Machine-learning estimates, not calculations

1. silicon, Cu_i interstitial next to interstitial O: surrogate HSE06 binding energy (positive if they attract) (Cu_i(0) + O_i(0) → Cu_i–O_i(0)) 0.24 eV
2. α-quartz SiO2, complex of substitutional Al on the Si sublattice and a vacant Si site: ML-HSE06 (remark: shallow levels aren't counted) 0/-1 charge-state transition energy above the VBM 2.16 eV
3. beta-Ga2O3 (C2/m), 1NN complex of an extra Fe atom between lattice sites with a single Zn atom replacing Ga: ML-predicted HSE06 binding energy (positive if they attract) (Zn_Ga(0) + Fe_i(+2) → Zn_Ga–Fe_i(+2)) 0.61 eV
4. SiC (F-43m), Sn_i(0), 3C: ML-estimated HSE06 diffusion barrier 2.11 eV
5. bixbyite Sc2O3, W-on-Sc substitution and Sr substituting for Sc on neighbouring sites: surrogate HSE06 energy released by the reaction Sr_Sc(-1) + W_Sc(+2) → Sr_Sc–W_Sc(+1) 0.7 eV
6. 2H-WSe2 (P63/mmc), one Cl atom in an interstitial position adjacent to Ti substituting for W: ML-estimated HSE06 (remark: shallow levels aren't counted) E(0/-1) − E_VBM 0.31 eV
7. zinc blende SiGe, As on the Ge site adjacent to an interstitial vanadium atom, ordered mixed crystal: estimated HSE pair binding energy for (As$_{\mathrm{Ge}}$–vanadium$_{\mathrm{i}}$)[2+] from As$_{\mathrm{Ge}}$[+] + vanadium$_{\mathrm{i}}$[+] (positive = bound) -0.17 eV
8. HfO2 (Pca21), complex of substitutional C on the Hf site and P on the Hf sublattice at nearest-neighbour separation: ML-predicted HSE06 (remark: shallow levels aren't counted) location of ε(-1/-3) above the valence band edge 4.34 eV